Values estimated by a neural network for possibly hypothetical materials (not simulated directly).

ML-r²SCAN+rVV10 gives Cu4 In3 Sn1 Te14 Zr3 [I4mm] a reflectance at a wavelength of 450 nm of 38.8 %.
ML-r2SCAN predicts that Se4 Ti1 Y4 [I4/m] has a Poisson ratio (ν) of 0.264.